compound & space group & system & theory & surface formation energy [J/m²] \\
\hline
RbKFe4S6 & Amm2 & (111) surface & ML-r²SCAN & 0.3 \\
CsRbKAuTi3Sn (121) surface & P2_1/m & - & ML-r2SCAN+rVV10 & 0.4 \\
magnesium iridium germanide Mg2Ir3Ge & R-3m & (10-17) face & ML-r²SCAN & 1.6 \\
palladium telluride Pd7Te13 & Pm-3m & (210) face & ML-r²SCAN & 0.4 \\